CrRuRhSi in #111 by ML-r²SCAN → modulus of elasticity in tension 280 GPa
RbFr<sub>2</sub>LaI<sub>6</sub> in #146 by ML-r²SCAN+rVV10 → formation enthalpy with spin-orbit coupling -1.66 eV/atom
Ra2CuO3 in Immm, at 300 K by ML-r²SCAN → κ-weighted median phonon speed 2.06 km s⁻¹
KLi<sub>2</sub>MnBr<sub>6</sub> in #2 by ML-HSE → predicted band gap in the presence of spin-orbit coupling 1.37 eV
Nd7Sc2Ga10Ni7 in Pnnm by ML-r²SCAN → ε<sub>2</sub>^inter(2 eV) 21.6
UNi5 in P6/mmm by ML-r²SCAN → imaginary dielectric function ε<sub>2</sub>(633 nm) 31.5
FeSc in Pmmn by ML-r²SCAN → unscreened free-electron (Drude) plasma energy 2.61 eV
AgPd<sub>6</sub>Ge<sub>4</sub> in #187 by ML-r²SCAN → worst-axis resistivity scaling figure of merit ρ<sub>0</sub> × λ 20.7 ×10⁻¹⁶ Ω m²